ML estimates for possibly hypothetical materials (not simulated directly)

ordered Hf$_{0.5}$Ti$_{0.5}$C(10-14) surface (space group #166); ML-r2SCAN; adsorption energy of F by r2SCAN -0.76 eV
AlP/Al$_{0.625}$Ga$_{0.375}$As$_{0.5625}$Sb$_{0.4375}$, coherently strained to (001)-oriented AlAs$_{0.0625}$P$_{0.9375}$; ML-HSE06 with spin–orbit coupling (remark: this method failed a lab check); electron barrier from the first layer into the second 0.18 eV